Estimated by a model fitted to DFT

crystal & system & method & remark & result \\
\hline
4H-SiC & substitutional B on the C sublattice paired with a S_Si substitution & ML-predicted HSE06 & - & fixed-charge binding energy for B_C(-1) + S_Si(+2) → B_C–S_Si(+1) 2.18 eV \\
monoclinic HfO2 & complex of a B_Hf substitution and interstitial fluorine & ML-estimated HSE06 & shallow levels aren't counted & energy of the -1/-2 transition above the valence band top 1.84 eV \\
θ-Al2O3 & complex of a N_O substitution and a Li_i interstitial & surrogate HSE06 & - & E_B (neutral) 4.81 eV \\
zinc-blende ZnS & Ge on Zn's site next to Hf on Zn's site & ML-estimated HSE06 & - & binding energy, neutral complex from neutral partners 0.47 eV \\
beta-Ga2O3 & Nb on the Ga site paired with a vacancy on the Ga site & surrogate HSE06 & - & binding energy (positive if they attract) (Nb_Ga(+2) + v_Ga(-3) → Nb_Ga–v_Ga(-1)) 2.91 eV \\
hexagonal GeO2 & C on O's site next to Fe on Ge's site & ML-estimated HSE06 & shallow levels aren't counted & (0/-1) level measured from the valence band maximum 3.92 eV \\
zircon-type ZrSiO4 & extra, interstitial Na atom beside an extra, interstitial F atom & ML-predicted HSE06 & - & charge-conserving binding energy for F_i(-1) + Na_i(-1) → F_i–Na_i(-2) 0.17 eV \\
anatase TiO2 & C_i-O_i pair & ML-predicted HSE06 & shallow levels aren't counted & transition level above valence band (0/-2) 3.61 eV \\